Surrogate-model predictions

ML-r2SCAN+rVV10 predicts that Pt₃Sn(111) in contact with Al-terminated AlB₂(0001) (remark: this method has passed no lab check, and failed one on pairs that react) has a reversible work per unit area to separate the interface into two free surfaces of 3.9 J/m^2.
ML-r2SCAN+rVV10 gives Ag₃Sn(100) on a Re(0001) substrate a work per unit area to separate the interface into two free surfaces of 2.9 J/m^2.
ML-r2SCAN+rVV10 gives TlBiTe₂(0001) on a Bi₂O₂Te(101) substrate a work per unit area to separate the interface into two free surfaces of 0.3 J/m^2.
ML-r2SCAN+rVV10 gives CoPt(100) on an As₂Te₃(100) substrate (remark: this method failed a lab check: work of separation) a work per unit area to separate the interface into two free surfaces of 2.4 J/m^2.
ML-r2SCAN+rVV10 predicts that Al(111) on a Sr₂Ge(010) substrate (remark: this method failed a lab check: work of separation) has a work per unit area to separate the interface into two free surfaces of 1.4 J/m^2.
ML-r2SCAN+rVV10 gives Pm-3m NiAl(110) on Fm-3m Co2MnSi(110) a work per unit area to separate the interface into two free surfaces of 4.3 J/m^2.
ML-r2SCAN+rVV10 predicts that Al3Sc(111) on NaF(001) (rock salt structure) (remark: this method failed a lab check: a work of adhesion's change between two substrates) has a reversible work per unit area to separate the interface into two free surfaces of 0.4 J/m^2.
ML-r2SCAN+rVV10 gives W₂C(101) on a Ti₃InN(111) substrate a work per unit area to separate the interface into two free surfaces of 4.5 J/m^2.
ML-r2SCAN+rVV10 predicts that Ag₃Sn(100) on a Ti₃AlC(111) substrate has a work per unit area to separate the interface into two free surfaces of 2.9 J/m^2.
ML-r2SCAN+rVV10 predicts that Cr(110) on TaSi2(11−21) (C40 structure) (remark: this method has passed no lab check, and failed one on pairs that react) has a reversible work per unit area to separate the interface into two free surfaces of 4.2 J/m^2.
ML-r2SCAN+rVV10 predicts that Pm-3m RuAl(111) on P63/mmc V2AlC(0001) has a work per unit area to separate the interface into two free surfaces of 5.3 J/m^2.
ML-r2SCAN+rVV10 predicts that P-6m2 TaN(10-11) on P31c Si3N4(10-10) (remark: this method failed a lab check: work of separation) has a work per unit area to separate the interface into two free surfaces of 3.6 J/m^2.
ML-r2SCAN+rVV10 predicts that Li(110) in contact with NiSi(210) (remark: this method has passed no lab check, and failed one on pairs that react) has a reversible work per unit area to separate the interface into two free surfaces of 2.4 J/m^2.
ML-r2SCAN+rVV10 predicts that LiF(100) on a CaGeN₂(001) substrate has a work per unit area to separate the interface into two free surfaces of 0.7 J/m^2.
ML-r2SCAN+rVV10 gives Re(101̄0) on a TiO(001) substrate a work per unit area to separate the interface into two free surfaces of 3.6 J/m^2.
ML-r2SCAN+rVV10 predicts that Pm-3m HfRu(110) on Fm-3m Pt(110) has a work per unit area to separate the interface into two free surfaces of 5.2 J/m^2.